Estimates for ideal, clean interfaces

Crystal & Theory & Remark & W_sep [J/m2] \\
\hline
Rh(111) on NaCl(001) (rock salt structure) & ML-r2SCAN+rVV10 & this method failed a lab check: a work of adhesion's change between two substrates & 0.51 \\
MoSi₂ (101) (I4/mmm)/MnIr (112) (P4/mmm) junction & ML-r2SCAN+rVV10 & - & 4.01 \\
Mg₂Sn (110) (Fm-3m)/ZnSe (110) (F-43m) junction & ML-r2SCAN+rVV10 & - & 0.5 \\
Be (0001) (P6₃/mmc)/WSe₂ (0001) (P6₃/mmc) junction & ML-r2SCAN+rVV10 & this method failed a lab check: work of separation & 0.37 \\
Ag (111)/KBr (001) stack & ML-r2SCAN+rVV10 & this method failed a lab check: a work of adhesion's change between two substrates & 0.38 \\
Bi₂O₂Se (103) (I4/mmm)/RbLaS₂ (10-11) (R-3m) junction & ML-r2SCAN+rVV10 & - & 0.86 \\
CaZrO₃ (100) (Pnma)/LaTaO₄ (100) (P2₁/c) junction & ML-r2SCAN+rVV10 & - & 1.37 \\
Pnma P2O5(100) on P-4m2 Ga2AsP(100) [zincblende (110)] & ML-r2SCAN+rVV10 & - & 0.23 \\
I-4 Cu2ZnSnSe4(100) on I41/a CaWO4(001) & ML-r2SCAN+rVV10 & - & 0.33 \\
Ag (111) (Fm-3m)/Pd (100) (Fm-3m) junction & ML-r2SCAN+rVV10 & - & 2.96 \\
HfSiS (001) (P4/nmm)/HoS (100) (Fm-3m) junction & ML-r2SCAN+rVV10 & - & 0.84 \\
W₂B (211) (I4/mcm)/Mg (10-10) (P6₃/mmc) junction & ML-r2SCAN+rVV10 & - & 2.95 \\